A machine-learned model estimated all of the following values to approximate the stated functional; they are not calculations or measurements. Some random noise has been added.

Property: segregation energy; system: the Cr3Ge/Ge(111) heterointerface hosting Te occupying one Ge site (remark: an idealized interface); estimated r2SCAN value: -2.0 eV.
Estimated r2SCAN | an extra Au atom between lattice sites sitting between the Pt2Ge film and the Ge(111) surface (remark: an idealized interface) | energy of segregation (dopant at the optimal interface site minus dopant in the semiconductor) | -1.71 eV
With estimated HSE06, the binding energy (cost of moving the two defects far apart, all species neutral) for an added Al atom on top of the layer and an extra Pt atom on the monolayer side by side in monolayer MoSe2 is 2.35 eV.
At the estimated HSE06 level, the binding energy of the added interstitial for C at an interstitial site attached to the Be4V complex in Ge (Fd-3m) (remark: all defects neutral) is 3.4 eV.
As for an interface between Mo2C and SiGe(001) containing Ga occupying one Si site (remark: an idealized interface), the segregation energy (negative when the best interface site is more stable than a site inside the semiconductor) with estimated r2SCAN comes out at about -0.46 eV.
Going by estimated r2SCAN+rVV10, the work of separation for the Ru(0001)/Zr-ended ZrB2(0001) (aluminium diboride structure) interface after the addition of a sheet density of 6.4e14 Mg atoms per cm² (remark: this method has passed no lab check, and failed one on pairs that react) should be 2.47 J/m².
Result for B-ended HfB2(0001) (aluminium diboride structure) covered first with an amount of C equivalent to 0.33 ML and then with Al(111) (remark: this method has passed no lab check, and failed one on pairs that react), estimated r2SCAN+rVV10 level, work of separation: 2.9 J/m².
The predicted segregation energy (dopant energy at the best interface site minus that inside the semiconductor) for Bi at a site normally held by Si located at the Si(001)/amorphous Sc0.9Hf0.1O1.55 boundary (remark: an idealized interface; a learned potential made the glass), using estimated r2SCAN, is -0.6 eV.
In the estimated HSE06 description of Ni occupying one Ga site with the As monovacancy as its nearest neighbour in GaAs (F-43m) (remark: all defects neutral), the binding energy is about 1.0 eV.
For the pair dissociation energy (energy needed to split the neutral pair into isolated neutral defects) of a vacancy left by a missing N atom and the P_N substitutional defect side by side in cubic BN, estimated HSE06 yields 1.4 eV.
In estimated r2SCAN, the best-site segregation energy associated with the B_Si substitutional defect at the plane of contact between amorphous SiO1.22N0.52 and Si(001) (remark: an idealized interface; a learned potential made the glass) is -0.2 eV.
The estimated r2SCAN data give the interfacial dopant segregation energy for a single Na interstitial where HfOs meets Si(110) (remark: an idealized interface) as -0.6 eV.
If you need the trapping energy (energy released when the neutral cluster binds one more neutral interstitial) for Cl at an interstitial site added to a vacant site bordered by one C in substitutional positions in Ge, estimated HSE06 gives 2.8 eV.
The estimated r2SCAN data give the relaxed separation energy per unit area for the Mo(110)/V-ended V3Si(001) (A15 structure) junction incorporating 1.1e15 Cl atoms per square centimetre (remark: not checked against measurements) as about 1.2 J/m².
The estimated r2SCAN value of the best-site segregation energy (interface minus semiconductor interior) for an extra S atom between lattice sites at the interface of SiGe(001) with an overlayer of amorphous La0.9Ga0.1O1.5 (remark: an idealized interface; a learned potential made the glass) is -2.3 eV.
